Estimated by a model fitted to DFT

Formula  Space group  System  Theory  Remark  Result
hafnia  Pca2$_1$  $\mathrm{Li_{Hf}}$–$\mathrm{Zr_{Hf}}$  ML-predicted HSE  shallow levels aren't counted  transition level (3-/-) above E$_v$ 1.66 eV
SiC  F-43m  S migration by the vacancy mechanism, 3C, on C's site, paired with a vacancy of C, charge +1  ML-r²SCAN  -  migration barrier 4.53 eV